1. amorphous SiO2/HfO2 with an oxide layer of 75% Zr and 25% Sn: ML-DFT-r2SCAN (remark: a learned potential made the glass; this method failed a lab check; the HfO2 is largely crystalline) ΔV_T -0.14 V
2. amorphous SiO2/HfO2 with a mixed-oxide dipole layer (50% Ba, 50% Sm): ML-DFT-r2SCAN (remark: a learned potential made the glass; this method failed a lab check; the HfO2 is largely crystalline) ΔV_T -1.00 V
3. amorphous SiO2/HfO2 with an oxide layer of 50% Tm and 50% Nb: ML-DFT-r2SCAN (remark: a learned potential made the glass; this method failed a lab check; the HfO2 is largely crystalline) ΔV_T -0.08 V
4. amorphous SiO2/HfO2 with an oxide layer of 75% Ti and 25% Nb: ML-DFT-r2SCAN (remark: a learned potential made the glass; this method failed a lab check; the HfO2 is largely crystalline) ΔV_T -0.12 V
5. amorphous SiO2/HfO2 with an oxide layer of 75% Mg and 25% Al: ML-DFT-r2SCAN (remark: a learned potential made the glass; this method failed a lab check; the HfO2 is largely crystalline) ΔV_T -0.25 V
6. amorphous SiO2/HfO2 with a mixed-oxide dipole layer (50% Lu, 50% Tm): ML-DFT-r2SCAN (remark: a learned potential made the glass; this method failed a lab check; the HfO2 is largely crystalline) ΔV_T -0.24 V
7. amorphous SiO2/HfO2 with an oxide layer of 75% B and 25% Ca: ML-DFT-r2SCAN (remark: a learned potential made the glass; this method failed a lab check; the HfO2 is largely crystalline) ΔV_T -0.46 V
8. amorphous SiO2/HfO2 with a mixed-oxide dipole layer (50% Na, 50% V): ML-DFT-r2SCAN (remark: a learned potential made the glass; this method failed a lab check; the HfO2 is largely crystalline) ΔV_T -1.10 V
9. SiO2/HfO2 (amorphous, dipole layer: W oxide, cation dose: 3.6×10¹⁴/cm²): ML-DFT-r2SCAN (remark: a learned potential made the glass; this method failed a lab check; the HfO2 is largely crystalline) ΔV_T -0.22 V
10. a-SiO2/a-HfO2 heterostructure with a ternary oxide interlayer of 50 cation% Ba and 50 cation% Po at a cation sheet density of 10.9×10¹⁴ cm⁻²: ML-DFT-r2SCAN (remark: a learned potential made the glass; this method failed a lab check; the HfO2 is largely crystalline) ΔV_T -1.23 V
11. amorphous SiO2/HfO2 with a mixed-oxide dipole layer (75% Ti, 25% P): ML-DFT-r2SCAN (remark: a learned potential made the glass; this method failed a lab check; the HfO2 is largely crystalline) ΔV_T -0.21 V
12. amorphous SiO2/HfO2 with a mixed-oxide dipole layer (50% Ga, 50% Ho): ML-DFT-r2SCAN (remark: a learned potential made the glass; this method failed a lab check; the HfO2 is largely crystalline) ΔV_T -0.15 V
13. amorphous SiO2/HfO2 with a mixed-oxide dipole layer (75% Yb, 25% Ti): ML-DFT-r2SCAN (remark: a learned potential made the glass; this method failed a lab check; the HfO2 is largely crystalline) ΔV_T -0.15 V
14. amorphous SiO2/HfO2 with an oxide layer of 75% Be and 25% P: ML-DFT-r2SCAN (remark: a learned potential made the glass; this method failed a lab check; the HfO2 is largely crystalline) ΔV_T 0.02 V
15. amorphous SiO2/HfO2 with a mixed-oxide dipole layer (50% Ho, 50% Tl): ML-DFT-r2SCAN (remark: a learned potential made the glass; this method failed a lab check; the HfO2 is largely crystalline) ΔV_T -0.78 V
16. amorphous SiO2/HfO2 with an oxide layer of Ra, at 3.6×10¹⁴ cations/cm²: ML-DFT-r2SCAN (remark: a learned potential made the glass; this method failed a lab check; the HfO2 is largely crystalline) ΔV_T -1.12 V
17. amorphous SiO2/HfO2 with a mixed-oxide dipole layer (75% W, 25% Y): ML-DFT-r2SCAN (remark: a learned potential made the glass; this method failed a lab check; the HfO2 is largely crystalline) ΔV_T -0.22 V
18. a-SiO2/a-HfO2 heterostructure with a ternary oxide interlayer of 50 cation% La and 50 cation% Lu at a cation sheet density of 3.6×10¹⁴ cm⁻²: ML-DFT-r2SCAN (remark: a learned potential made the glass; this method failed a lab check; the HfO2 is largely crystalline) ΔV_T -0.45 V
19. amorphous SiO2/HfO2 with an oxide layer of 75% Dy and 25% Ta: ML-DFT-r2SCAN (remark: a learned potential made the glass; this method failed a lab check; the HfO2 is largely crystalline) ΔV_T -0.27 V
20. amorphous SiO2/HfO2 with an oxide layer of Ga, at 10.9×10¹⁴ cations/cm²: ML-DFT-r2SCAN (remark: a learned potential made the glass; this method failed a lab check; the HfO2 is largely crystalline) ΔV_T 0.13 V
21. amorphous SiO2/HfO2 with a mixed-oxide dipole layer (75% Na, 25% Mo): ML-DFT-r2SCAN (remark: a learned potential made the glass; this method failed a lab check; the HfO2 is largely crystalline) ΔV_T -1.40 V
22. amorphous SiO2/HfO2 with a mixed-oxide dipole layer (75% Ag, 25% Sc): ML-DFT-r2SCAN (remark: a learned potential made the glass; this method failed a lab check; the HfO2 is largely crystalline) ΔV_T -0.85 V
23. amorphous SiO2/HfO2 with an oxide layer of 75% Gd and 25% Rb: ML-DFT-r2SCAN (remark: a learned potential made the glass; this method failed a lab check; the HfO2 is largely crystalline) ΔV_T -0.86 V